According to ML-PBEsol, Cd4CrH4 (I4/mmm) has a predicted band gap of 0.0 eV. According to ML-PBEsol, Ni2SrB2C (I4/mmm) has a predicted band gap of 0.0 eV. At the ML-r2SCAN+U level, Cd2FeAlTi2(PO4)6 (R3) shows a predicted band gap of 3.0 eV. At the ML-r2SCAN level, Al3CoSiN5 (P-42m) shows a predicted band gap of 1.2 eV.